Approximate values: calculated results with some random noise added.

The table lists the approximate hybrid DFT (HSE06) migration barrier along [0 0 1] for diffusion of interstitial iron in α-quartz SiO2 (charge state +2, unpaired electrons: 4) as 0.59 eV.
Property: migration barrier along [0 0 1]; system: diffusion of interstitial iron in α-quartz SiO2 (charge state +1, unpaired electrons: 3); approximate DFT (r2SCAN) value: 0.1 eV.
Approximate hybrid DFT (HSE06) puts the 3D migration barrier for diffusion of the Fe_Al-V_Al complex in aluminum arsenide AlAs (charge state -3, unpaired electrons: 5) at 2.06 eV.
Entry for diffusion of interstitial antimony in orthorhombic YF3 (charge state -1) (remark: The r2SCAN search in 64 sites also met a path whose top is at only about 0.5 eV; The lowest form's or the saddle's largest moves, in the smaller cell and then in HSE06, add up to over 0.8 Å, so HSE06's value is less sure): approximate DFT (r2SCAN) migration energy barrier E_m parallel to the (0 1 0) plane = 0.58 eV.
For Mn migration by the vacancy mechanism in Ti (P63/mmc, hcp, on Ti's site, paired with a vacancy of Ti), approximate DFT (r2SCAN) gives the migration energy barrier E_m parallel to the (0 0 1) plane as about 0.75 eV.
The table lists the approximate hybrid DFT (HSE06) migration energy barrier E_m parallel to the (0 0 1) plane for diffusion of interstitial silver in bulk 2H-MoS2 (charge state +1) as about 0.5 eV.
Using approximate DFT (r2SCAN), we find that the 3D migration barrier for diffusion of interstitial zirconium in gallium antimonide GaSb (charge state +1, unpaired electrons: 3) (remark: If the spin changes on the way, to 1 unpaired electrons, the barrier in r2SCAN could be as low as 1.47 eV) is about 1.8 eV.
With the approximate hybrid DFT (HSE06) functional, the migration barrier along [0 0 1] for diffusion of the Hf_Zr-V_Zr complex in monoclinic ZrO2 (charge state -4) works out to about 2.86 eV.
The short answer is that the approximate DFT (r2SCAN) migration energy barrier E_m parallel to the (0 0 1) plane for diffusion of interstitial zirconium in aluminum nitride AlN (charge state +2) is 2.32 eV.
For the migration barrier along [0 0 1] of diffusion of interstitial tungsten in zircon-type HfSiO4 (charge state +2, unpaired electrons: 2), approximate DFT (r2SCAN) yields 1.08 eV.
Here the 3D migration barrier for Cl migration by the interstitial mechanism in Y2O3 (Ia-3, bixbyite, charge -1) is given by approximate hybrid DFT (HSE06) as about 1.6 eV.
Turning to diffusion of interstitial aluminum in ordered crystalline InGaZnO4 (charge state +3) (remark: r2SCAN's barrier changed by +0.46 eV from the smaller supercell to the larger, so it may not be converged in the cell's size; In r2SCAN a form with the displaced host atom further from the guest, or the host further rearranged, lies up to 0.2 eV below the lowest compact form), the approximate DFT (r2SCAN) migration barrier along [0 1 0] amounts to 1.41 eV.
Approximate DFT (r2SCAN) predicts the migration energy barrier E_m parallel to the (0 0 1) plane for diffusion of interstitial aluminum in gallium nitride GaN (charge state +3) to be 1.1 eV.
